Compound & Space group & Method & d ln μ/d ln V of the magnetic moment μ \\
\hline
Sr6ScCr(GaO3)6 & R-3 & ML-r²SCAN+U & 0.08 \\